ML estimates for possibly hypothetical materials (not first-principles results)

compound	symmetry	case	functional	result
C6H5AsN2O2	P-1	-	ML-r2SCAN+rVV10	mh* 5.8 m_e
C13H16BNO2	C2/c	-	ML-r2SCAN+rVV10	mh* 8.1 m_e
Ag2ZnSnTe2Se2	C2	-	ML-HSE06 with spin-orbit coupling where it matters, averaged at 300 K, over all directions	HSE06 mean hole effective mass mh* 0.46 m_e
yttrium arsenate	Cmcm	-	ML-DFT (r2SCAN)	mh* 2.86 m_e
Ga5As3Se3	Cm	carriers: holes	ML-HSE06 with spin-orbit coupling where it matters, averaged at 300 K, over all directions	HSE06 mean hole effective mass mh* 0.48 m_e
Bi2OS2	P4/nmm	-	ML-DFT (r2SCAN)	mh* 0.286 m_e
K8FeSb7S16	P1	-	ML-r2SCAN+rVV10	mh* 5.8 m_e
Ba3Sr2Si2N6	C2/c	-	ML-DFT (r2SCAN)	mh* 2.00 m_e